A fitted model's guesses for materials that may not exist

[ML-r2SCAN with hybrid band edges] a-Si₀.₇Dy₀.₃O₁.₈₅ on top of GaN (remark: a learned potential made the glass; this method failed a lab check; 4f levels left out): CBO (Si₀.₇Dy₀.₃O₁.₈₅ relative to GaN) = 3.29 eV